# Estimates from a network trained on simulations for real and hypothetical materials (not first-principles results)

With ML-r²SCAN+rVV10 with HSE06 band edges, we obtain for R-3c Ga2O3(0001)/Fd-3m Ge(100) a valence offset (film less substrate) of -3.84 eV. With ML-r²SCAN+rVV10 with HSE06 band edges, we obtain for P-4m2 AlInAs2(100) [zincblende (110)]/P-4m2 InGaAs2(001) [zincblende (100)] a valence offset (film less substrate) of -0.32 eV. Calculations on P4/nmm SrHBr(001) on F-43m CdTe(110) with ML-r²SCAN+rVV10 with HSE06 band edges yield a valence offset (film less substrate) of -1.44 eV. Calculations on Fm-3m Ar(100)/Pnma CaMnO3(001) with ML-r²SCAN+rVV10 with HSE06 band edges yield a valence offset (film less substrate) of -3.72 eV. Calculations on Fm-3m CeO2(111)/I-42d CuGaS2(110) with ML-r²SCAN+rVV10 with HSE06 band edges yield a valence offset (film less substrate) of -2.07 eV. Calculations on I-4 Cu2ZnSnSe4(100)/I-42d CuInTe2(110) with ML-r²SCAN+rVV10 with HSE06 band edges yield a valence offset (film less substrate) of -0.25 eV. With ML-r²SCAN+rVV10 with HSE06 band edges, we obtain for Fm-3m BaO(100)/I-42d CuGaS2(101) a valence offset (film less substrate) of 0.30 eV. Calculations on Pnma LaAsTe(100) on R3m Sb2TeSe2(0001) with ML-r²SCAN+rVV10 with HSE06 band edges yield a valence offset (film less substrate) of 0.74 eV. Calculations on Fd-3m Si(110)/P6/mmm Li3N(10-10) with ML-r²SCAN+rVV10 with HSE06 band edges yield a valence offset (film less substrate) of 0.56 eV. With ML-r²SCAN+rVV10 with HSE06 band edges, we obtain for F-43m AlP(110)/R-3m AgInO2(01-12) a valence offset (film less substrate) of 0.75 eV. With ML-r²SCAN+rVV10 with HSE06 band edges, we obtain for Pnma Sb2Se3(101) on R-3m SrNiF6(11-20) a valence offset (film less substrate) of 3.05 eV. With ML-r²SCAN+rVV10 with HSE06 band edges, we obtain for R-3m Sb2Te3(0001) on R-3m NaHoS2(0001), fit 3 (remark: 4f levels left out) a valence offset (film less substrate) of -0.13 eV. With ML-r²SCAN+rVV10 with HSE06 band edges, we obtain for P63mc InN(11-20)/Cmme Pb2OClF(001) a valence offset (film less substrate) of 0.93 eV. With ML-r²SCAN+rVV10 with HSE06 band edges, we obtain for Fd-3m MgRh2O4(110)/P4/nmm ThOTe(001) a valence offset (film less substrate) of -0.82 eV. Calculations on R-3m Ba3P2O8(0001)/P63mc CdS(10-10) with ML-r²SCAN+rVV10 with HSE06 band edges yield a valence offset (film less substrate) of -0.52 eV. With ML-r²SCAN+rVV10 with HSE06 band edges, we obtain for R-3c TeO3(01-12) on F-43m GaAs(110) a valence offset (film less substrate) of -2.73 eV. With ML-r²SCAN+rVV10 with HSE06 band edges, we obtain for Fm-3m RbF(100)/F-43m DyNiSb(100) (remark: 4f levels left out) a valence offset (film less substrate) of -6.53 eV. With ML-r²SCAN+rVV10 with HSE06 band edges, we obtain for R-3m KErTe2(10-14) on Pnma SrY2O4(001) (remark: 4f levels left out) a valence offset (film less substrate) of 2.66 eV. With ML-r²SCAN+rVV10 with HSE06 band edges, we obtain for Cc BiScO3(010)/P-43m Cu3NbSe4(110) a valence offset (film less substrate) of -1.81 eV. With ML-r²SCAN+rVV10 with HSE06 band edges, we obtain for P42/mnm FeGa3(001) on P212121 BaSiO3(001) a valence offset (film less substrate) of 3.85 eV. Calculations on P-43m Cu3VSe4(110)/Fm-3m Li2Se(111), coincidence cell 2 with ML-r²SCAN+rVV10 with HSE06 band edges yield a valence offset (film less substrate) of 0.63 eV. With ML-r²SCAN+rVV10 with HSE06 band edges, we obtain for R-3 CrCl3(0001)/P-3m1 Pr2O3(0001) (remark: 4f levels left out) a valence offset (film less substrate) of -1.99 eV. Calculations on Fd-3m Si(110)/I-42d CuAlS2(101) with ML-r²SCAN+rVV10 with HSE06 band edges yield a valence offset (film less substrate) of 1.05 eV. Calculations on Fm-3m MgSe(100)/Fd-3m Ge(111) with ML-r²SCAN+rVV10 with HSE06 band edges yield a valence offset (film less substrate) of -2.08 eV.